Surrogate-model predictions

| Formula | Symmetry | Case | Theory | Result |
|---|---|---|---|---|
| orthorhombic HfO<sub>2</sub> | Pca2<sub>1</sub> | tantalum–scandium complex (Ta<sub>Hf</sub>–Sc<sub>Hf</sub>) | ML-HSE06 | binding energy ((Sc<sub>Hf</sub>-Ta<sub>Hf</sub>)<sup>•</sup> formed from Sc<sub>Hf</sub><sup>×</sup> + Ta<sub>Hf</sub><sup>•</sup>, isolated defects minus complex) 0.1 eV |
| 2H-MoS<sub>2</sub> | - | fluorine–chlorine complex (F<sub>S</sub>–Cl<sub>S</sub>) | ML-HSE06 | binding energy (neutral defects, isolated defects minus complex) 0.49 eV |
| wurtzite BeO | P63mc | C on Be's site next to interstitial K | ML-predicted HSE06 | binding energy ((C<sub>Be</sub>-K<sub>i</sub>)<sup>•</sup> formed from C<sub>Be</sub><sup>×</sup> + K<sub>i</sub><sup>•</sup>, isolated defects minus complex) 0.79 eV |
| α-quartz SiO2 | P3221 | interstitial C next to interstitial O | surrogate HSE06 | binding energy ((C<sub>i</sub>-O<sub>i</sub>)′′′′ formed from C<sub>i</sub>′′ + O<sub>i</sub>′′, isolated defects minus complex) -1.66 eV |
| zinc-blende ZnSe | F-43m | N on Se's site next to Ti on Zn's site | estimated HSE06 | binding energy (Fermi level at the valence band maximum, isolated defects minus complex) 1.21 eV |
| wurtzite AlN | P63mc | Ca on Al's site next to interstitial Cl | ML-estimated HSE06 | binding energy ((Ca<sub>Al</sub>-Cl<sub>i</sub>)<sup>×</sup> formed from Ca<sub>Al</sub>′ + Cl<sub>i</sub><sup>•</sup>, isolated defects minus complex) 1.08 eV |
| Si | - | manganese–palladium complex (Mn<sub>i</sub>–Pd<sub>Si</sub>) | estimated HSE06 | binding energy ((Pd<sub>Si</sub>-Mn<sub>i</sub>)′ formed from Pd<sub>Si</sub>′ + Mn<sub>i</sub><sup>×</sup>, isolated defects minus complex) 1.43 eV |
| cubic Y<sub>2</sub>O<sub>3</sub> | - | zirconium–phosphorus complex (Zr<sub>Y</sub>–P<sub>Y</sub>) | ML-estimated HSE06 | binding energy ((P<sub>Y</sub>-Zr<sub>Y</sub>)<sup>•••</sup> formed from P<sub>Y</sub><sup>••</sup> + Zr<sub>Y</sub><sup>•</sup>, isolated defects minus complex) 0.07 eV |
| GaP | - | chromium–sodium complex (Cr<sub>i</sub>–Na<sub>Ga</sub>) | ML-predicted HSE06 | binding energy (neutral defects, isolated defects minus complex) 2.92 eV |
| 4H-SiC | P6<sub>3</sub>mc | vacancy–zinc complex (V<sub>Si</sub>–Zn<sub>Si</sub>) | ML-estimated HSE06 | binding energy ((Zn<sub>Si</sub>-V<sub>Si</sub>)′ formed from Zn<sub>Si</sub>′ + V<sub>Si</sub><sup>×</sup>, isolated defects minus complex) 0.43 eV |
| hexagonal La<sub>2</sub>O<sub>3</sub> | - | hafnium–barium complex (Hf<sub>La</sub>–Ba<sub>La</sub>) | surrogate HSE06 | binding energy ((Ba<sub>La</sub>-Hf<sub>La</sub>)′′ formed from Ba<sub>La</sub>′ + Hf<sub>La</sub>′, isolated defects minus complex) 0.21 eV |
| tetragonal SrTiO<sub>3</sub> | I4/mcm | vacancy–boron complex (V<sub>O</sub>–B<sub>Ti</sub>) | surrogate HSE06 | binding energy (neutral defects, isolated defects minus complex) 3.38 eV |
| cuprite (Cu<sub>2</sub>O) | - | vacancy–nitrogen complex (V<sub>O</sub>–N<sub>O</sub>) | estimated HSE06 | binding energy ((N<sub>O</sub>-V<sub>O</sub>)′ formed from N<sub>O</sub>′ + V<sub>O</sub><sup>×</sup>, isolated defects minus complex) 0 eV |
| cubic CaF<sub>2</sub> | - | niobium–nitrogen complex (Nb<sub>Ca</sub>–N<sub>F</sub>) | ML-estimated HSE06 | binding energy ((N<sub>F</sub>-Nb<sub>Ca</sub>)′′ formed from N<sub>F</sub>′′ + Nb<sub>Ca</sub><sup>×</sup>, isolated defects minus complex) 1.04 eV |
| rhombohedral LaAlO3 | R-3c | In on Al's site next to Mg on Al's site | surrogate HSE06 | binding energy ((In<sub>Al</sub>-Mg<sub>Al</sub>)<sup>••</sup> formed from In<sub>Al</sub><sup>•</sup> + Mg<sub>Al</sub><sup>•</sup>, isolated defects minus complex) 0.21 eV |
| GaN | - | vacancy–hafnium complex (V<sub>Ga</sub>–Hf<sub>Ga</sub>) | ML-HSE06 | binding energy (Fermi level in the middle of the gap, isolated defects minus complex) 1.26 eV |